monoclinic Ti2MgCu2O6 [C2/m, #12] | ML-hybrid DFT (HSE06) | predicted E_gap: 2.61 eV
triclinic ReW5SrK9O24 [P1, #1] | ML-hybrid DFT (HSE06) | predicted E_gap: 4.78 eV
rhombohedral Ba3As2O8 [R-3m, #166] | ML-hybrid DFT (HSE06) | predicted E_gap: 6.31 eV
BaC3P3O9NH10 [P-1] | ML-hybrid DFT (HSE06) | predicted E_gap: 7.02 eV
orthorhombic Zn4WTa [Pmn2_1, #31] | ML-hybrid DFT (HSE06) | predicted E_gap: 0.00 eV
tetragonal SnTm2Se [I-42d, #122] | ML-GW (G0W0 from HSE06) (remark: 4f levels left out) | predicted E_gap: 0.27 eV
tetragonal MgGd4SrO8 [P4_2/nnm, #134] | ML-hybrid DFT (HSE06) | predicted E_gap: 4.28 eV
orthorhombic Cd3TeSe2 [Imm2, #44] | ML-hybrid DFT (HSE06) | predicted E_gap: 1.34 eV
monoclinic SnTiTlCl6 [C2/c, #15] | ML-hybrid DFT (HSE06) | predicted E_gap: 2.39 eV
monoclinic Fe2AlSrCl6 [P2_1/m, #11] | ML-hybrid DFT (HSE06) | predicted E_gap: 1.77 eV
Hg2MnO3 [C2/c] | ML-evGW0 | predicted E_gap: 1.78 eV
trigonal Al3Ta4Ca2C9 [P-3m1, #164] | ML-hybrid DFT (HSE06) | predicted E_gap: 0.00 eV
monoclinic MoZrHfO7 [P2_1/m, #11] | ML-G0W0 with spin-orbit coupling | predicted E_gap: 4.26 eV
hexagonal Bi3SiO7 [P6_3, #173] | ML-hybrid DFT (HSE06) | predicted E_gap: 0.05 eV
orthorhombic Bi9CoInY2La4 [Cmcm, #63] | ML-hybrid DFT (HSE06) | predicted E_gap: 0.00 eV
tetragonal Cu8GaZn4Zr2 [P4/mmm, #123] | ML-hybrid DFT (HSE06) | predicted E_gap: 0.00 eV